Estimates, from a fitted model

For each compound: ML-estimated Debye temperature [K]; ML-estimated enthalpy of formation from the elements [eV/atom]
sodium indium iridium oxide NaInIr2O6 | 370, -1.28
FeCoNi0.8Pd0.2Pt | 330, -0.17
SrSbPt | 210, -1.00
SrBiIr3 intermetallic | 190, -0.17
thulium iron phosphide TmFeP | 350, -1.09
neodymium nickel boride NdNi2B2 | 380, -0.51
rhombohedral barium silicide BaSi3 (R-3m) | 340, -0.35
orthorhombic BaRb2GeSe4 (Ama2) | 160, -1.36
niobium manganese carbide Nb2MnC | 460, -0.37
orthorhombic CeZrRu intermetallic (Pnma) | 190, -0.43
ErGaCu | 300, -0.54
sodium cesium telluride NaCsTe | 140, -1.19
YGe4Al8 | 370, -0.23
MnGa1.76Co1.24 | 400, -0.25
strontium copper sulfide SrCu2S3 | 280, -0.95
LaSiGe | 320, -0.67